At the ML-r2SCAN+rVV10 level, SnAu₂SrSeS₃ [P1, triclinic] (at a temperature of 300 K) shows a median speed (heat carriers) of 1.26 km/s. At the ML-r²SCAN level, Rb₄YBiI₁₀O₃₀ [C2, monoclinic] (at a temperature of 300 K) shows a median speed (heat carriers) of 1.64 km/s. At the ML-r²SCAN level, IrCaSe [P2₁/c, monoclinic] (at a temperature of 300 K) shows a median speed (heat carriers) of 1.96 km/s. At the ML-r2SCAN+U level, MnZnBi₂O₆ [R3, rhombohedral] (at a temperature of 300 K) shows a median speed (heat carriers) of 2.38 km/s. At the ML-r2SCAN+U level, Ga₂Mn₃Si₃O₁₂ [Ia-3d, cubic] (at a temperature of 300 K) shows a median speed (heat carriers) of 3.47 km/s. At the ML-r2SCAN+rVV10 level, SnBa₂Po₃ [Immm, orthorhombic] (at a temperature of 300 K) shows a median speed (heat carriers) of 1.30 km/s. According to ML-r²SCAN, Cu₃Nb₈Gd₆S₁₈O₁₄ [P-1, triclinic] (at a temperature of 300 K) has a median speed (heat carriers) of 2.48 km/s. According to ML-r2SCAN+rVV10, Y2ZnS4 [Fd-3m] (at 300 K) has a median speed (heat carriers) of 2.69 km/s. According to ML-r2SCAN+rVV10, AgTi₂Se₆O₁₇ [P-1, triclinic] (at a temperature of 300 K) has a median speed (heat carriers) of 1.93 km/s. At the ML-r²SCAN level, TmSO₃F [P2₁/c, monoclinic] (at a temperature of 300 K) shows a median speed (heat carriers) of 2.53 km/s. According to ML-r2SCAN+rVV10, Li3KSe2 [P-4m2] (at 300 K) has a median speed (heat carriers) of 2.23 km/s. At the ML-r²SCAN level, SrPtWO6 [P312] (at 300 K) shows a median speed (heat carriers) of 2.23 km/s. At the ML-r²SCAN level, Na₂CdSiAgS₃ [P2₁2₁2₁, orthorhombic] (at a temperature of 300 K) shows a median speed (heat carriers) of 1.80 km/s. At the ML-r²SCAN level, Cu₂CdSrF₈ [I-4, tetragonal] (at a temperature of 300 K) shows a median speed (heat carriers) of 2.07 km/s. At the ML-r²SCAN level, RhBiSe [P2₁/c, monoclinic] (at a temperature of 300 K) shows a median speed (heat carriers) of 2.15 km/s. At the ML-r²SCAN level, Ba₂Si₃Te₈ [P2₁, monoclinic] (at a temperature of 300 K) shows a median speed (heat carriers) of 1.23 km/s. At the ML-r2SCAN+U level, HfZrCd2As4O16 [P21/m] (at 300 K) shows a median speed (heat carriers) of 2.25 km/s. At the ML-r2SCAN+rVV10 level, BiCl3 [R-3] (at 300 K) shows a median speed (heat carriers) of 1.24 km/s. At the ML-r²SCAN level, Zn3Sn2GeO9 [P2] (at 300 K) shows a median speed (heat carriers) of 3.29 km/s. According to ML-r2SCAN+U, CuPbSO₆ [P312, trigonal] (at a temperature of 300 K) has a median speed (heat carriers) of 2.61 km/s. According to ML-r²SCAN, CuAgSb₂Se₄ [P-1, triclinic] (at a temperature of 300 K) has a median speed (heat carriers) of 1.39 km/s. At the ML-r²SCAN level, MgBa₂N₂ [P2₁/c, monoclinic] (at a temperature of 300 K) shows a median speed (heat carriers) of 1.99 km/s. According to ML-r2SCAN+U, LaNiInRuO6 [P21/c] (at 300 K) has a median speed (heat carriers) of 2.86 km/s. At the ML-r2SCAN+U level, MgCoO(PO4) [P-1] (at 300 K) shows a median speed (heat carriers) of 3.80 km/s. At the ML-r²SCAN level, Bi₄Se₅S [C2/m, monoclinic] (at a temperature of 300 K) shows a median speed (heat carriers) of 1.32 km/s. At the ML-r²SCAN level, AlGaZnTe₄ [I-4, tetragonal] (at a temperature of 300 K) shows a median speed (heat carriers) of 1.82 km/s. At the ML-r2SCAN+rVV10 level, Y₂NaRbGe₂S₈ [P2₁, monoclinic] (at a temperature of 300 K) shows a median speed (heat carriers) of 1.88 km/s. According to ML-r²SCAN, Gd2Sn2O7 [P41212] (at 300 K) has a median speed (heat carriers) of 2.81 km/s. According to ML-r²SCAN, Ni₂Th₄Se₅S₅ [C2/c, monoclinic] (at a temperature of 300 K) has a median speed (heat carriers) of 1.99 km/s. At the ML-r²SCAN level, Cu₂PO₄ [P-1, triclinic] (at a temperature of 300 K) shows a median speed (heat carriers) of 2.21 km/s. At the ML-r²SCAN level, BiOsS [Pca2₁, orthorhombic] (at a temperature of 300 K) shows a median speed (heat carriers) of 2.24 km/s. At the ML-r2SCAN+rVV10 level, Sc₂CaBa₂As₄ [C2/m, monoclinic] (at a temperature of 300 K) shows a median speed (heat carriers) of 2.05 km/s.